Estimates for ideal, clean interfaces

estimated r2SCAN+rVV10 run on VN(100) [Fm-3m] deposited on BPO4(100) [I-4] (remark: this method failed a lab check: work of separation) finished: work of separation W_sep = 0.47 J/m²
estimated r2SCAN+rVV10 run on P63/mmc Ta3AlC2(0001) on Pm-3m Ba3SnO(100) finished: work of separation W_sep = 2.04 J/m²